These calculated values have been blurred a little, so none is exact

When an yttrium–yttrium defect pair (Y<sub>Hf</sub>–Y<sub>Hf</sub>) in ferroelectric orthorhombic hafnia is calculated with approximate HSE, the E(0/2−) - E<sub>VBM</sub> is 1.52 eV.
We ran approximate HSE on C on Al's site next to Zn on Al's site in α-Al2O3 (R-3c) (remark: C_Al–Zn_Al(-3) has rearranged away from the named sites; the host may rearrange around C_Al–Zn_Al(-3); C_Al–Zn_Al(-6) has rearranged away from the named sites; the host may rearrange around C_Al–Zn_Al(-6); C_Al–Zn_Al(-6) may not be converged) and found that its E(3−/6−) - E<sub>VBM</sub> is 6.84 eV.
When a silicon–carbon divacancy (V<sub>Si</sub>–V<sub>C</sub>) in 3C-silicon carbide (#216) is calculated with approximate HSE, the E(0/−) - E<sub>VBM</sub> is 2.3 eV.